Estimates, from a fitted model

Columns: ML-estimated formation enthalpy [eV/atom]; ML-estimated Debye temperature [K]; ML-estimated thermal conductivity k [W/(m K)]; ML-estimated highest phonon frequency [cm⁻¹]
ZrBr2.48I0.62 -1.53 137 1.54 264
SnI -0.37 131 0.77 111
SiTe0.03O1.97 -3.10 546 5.0 1191
Ni2NaGe -0.22 294 28.7 300
SrAs13Tm18 -1.39 251 3.70 222
Ga4Cu3 -0.12 329 54 250
LaAl0.1Ni4.9 -0.27 365 32.8 301
Zn0.94Fe0.06O -1.79 420 14.0 570
K3Rb6Si3Pt2 -0.22 145 0.70 307
KPH2O3 -1.80 317 1.86 2159
Mo3O10 (space group P21/c) -1.88 369 5.7 997
TePO5 -1.77 398 4.62 1140
Sr0.015Mn1.6FeCo0.285O4 -1.88 511 4.67 667
VRu0.94Rh0.06 -0.26 411 16.4 213
Ni2CAl (space group Fm-3m) -0.24 434 24.7 582
SnPdPt2 -0.55 273 13.8 185
CsAuI4 (space group P21/c) -0.66 94.3 0.405 190
Nd(HSe)3 (space group P63/m) -0.86 208 1.36 2128
AlCl4 -1.58 167 1.76 524
Cs2SF6 -2.27 146 0.72 656
Ge5Ir3 -0.36 276 8.5 279
TlBi -0.06 98.2 9.5 74.4
TiRhSn (space group Pnma) -0.67 301 3.21 265
Cr3As (space group Pm-3n) -0.24 450 7.0 308
PtSeO4 -0.73 254 5.5 827
Al0.75In0.25Sb5.75Ag1.75Se11 -0.31 168 0.55 285
Fe3O -0.54 329 9.9 485
Ca5P4 (space group Pnma) -1.29 377 2.48 356
CsBS2 -1.04 148 1.42 1070
Pr0.99Gd0.01CoO2.982 (space group Pnma) -2.57 464 4.49 671
TlCdH3 0.17 158 2.34 1265
CaO2 -2.26 556 5.5 897